{"compound": "Rb3Eu3Se2S4", "space_group": "R3m", "method": "ML-r²SCAN+rVV10", "permittivity at 633 nm (ε1)": 4}
{"compound": "Ti₂InB₂", "space_group": "Cmmm, #65", "method": "ML-r2SCAN", "permittivity at 633 nm (ε1)": 5}
{"compound": "Ba₂GaBiSb", "space_group": "Pmmn, #59", "method": "ML-r²SCAN+rVV10", "permittivity at 633 nm (ε1)": 7}
{"compound": "HfTi4Ni", "space_group": "P4/mmm", "method": "ML-r2SCAN", "permittivity at 633 nm (ε1)": -7}